Estimates for ideal, clean interfaces

When α-V<sub>3</sub>S(110)/cubic ZnSe(110) is calculated with ML-estimated r2SCAN+rVV10 (remark: this method failed a lab check: work of separation), the work of separation W<sub>sep</sub> is 1.25 J/m².

We ran ML-estimated r2SCAN+rVV10 on I4/mcm RbN3(112) on P21/c As2S3(010) and found that its work of separation W<sub>sep</sub> is 0.26 J/m².